Surrogate-model predictions

## scandium antimonide (100) (Fm3̄m)/niobium nitride (101̄0) (P6̄m2) junction
ML-estimated r2SCAN+rVV10 results
work of interfacial separation: 1.28 J/m2

## AgScSe₂(101̄2) (P3̄m1)/potassium sulfide (111) (Fm3̄m) junction
ML-estimated r2SCAN+rVV10 results
work of interfacial separation: 0.43 J/m2

## silver(111) (Fm3̄m)/Ba₂ZnN₂(001) (I4/mmm) junction
ML-estimated r2SCAN+rVV10 results
remark: this method failed a lab check: work of separation
work of interfacial separation: 0.89 J/m2

## titanium diboride (101̄1) (P6/mmm)/molybdenum disulfide (0001) (P6₃/mmc) junction
ML-estimated r2SCAN+rVV10 results
remark: this method failed a lab check: work of separation
work of interfacial separation: 0.75 J/m2